ML estimates for real and hypothetical materials (not first-principles results)

At the ML-HSE06 level, Sr substituting for Zr in cubic zirconium oxide sulfide (remark: further charges may be stable) shows an acceptor ionization energy (0/-) of 0.42 eV.

According to ML-HSE06, H at an interstitial site in RhSbAs (P2_1/c) (remark: further charges may be stable) has a charge-state transition level (+/0) referenced to the VBM of 0.48 eV.

At the ML-r2SCAN+rVV10 level, bilayer CaMgP2S6 (remark: this method failed a lab check) shows a W_sep of 0.209 J/m2.

At the ML-r²SCAN level, amorphous SiO2/HfO2 with an oxide layer of 50% La and 50% Te (remark: a learned potential made the glass; this method failed a lab check; the HfO2 is largely crystalline) shows a Vt shift of -0.625 V.